Estimates for ideal, clean interfaces

formula; functional; remark; result
tetragonal TaAs(001)/cubic BaSe(100) interface; estimated r2SCAN+rVV10; this method failed a lab check: work of separation; separation work 1.35 J m⁻²
hexagonal WC(10-10)/fcc Ag(110) interface; estimated r2SCAN+rVV10; -; separation work 2.41 J m⁻²
P6222 NbSi2(0001) on I4/mcm CuAl2(110); estimated r2SCAN+rVV10; -; separation work 3.29 J m⁻²
P-6m2 TaN(10-10) on P3121 BaZnO2(01-12); estimated r2SCAN+rVV10; this method failed a lab check: work of separation; separation work 1.39 J m⁻²
Pmmn Ag3Sn(001) on Pmmn TaNi3(010); estimated r2SCAN+rVV10; -; separation work 3.28 J m⁻²
R-3m PtCoO2(0001) on P63/mmc Ti3SiC2(0001); estimated r2SCAN+rVV10; -; separation work 7.42 J m⁻²
CrB-type NiB(111)/trigonal Sm2O2Se(01-11) interface; estimated r2SCAN+rVV10; this method failed a lab check: work of separation; separation work 1.35 J m⁻²
orthorhombic Mo2C(010)/fcc Ag(100) interface; estimated r2SCAN+rVV10; -; separation work 2.65 J m⁻²
orthorhombic YGe3(010)/orthorhombic La2TiO5(100) interface; estimated r2SCAN+rVV10; this method failed a lab check: work of separation; separation work 1.83 J m⁻²
L10 NbIr(101)/tetragonal BaCu2O2(001) interface; estimated r2SCAN+rVV10; this method failed a lab check: work of separation; separation work 2.32 J m⁻²
Ag(111)/Si-terminated Mo3Si(110) interface; estimated r2SCAN+rVV10; this method has passed no lab check, and failed one on pairs that react; ideal work of separation (W_sep) 2.3 J m⁻²
hexagonal TaSi2(0001)/cubic PbS(110) interface; estimated r2SCAN+rVV10; this method failed a lab check: work of separation; separation work 1.39 J m⁻²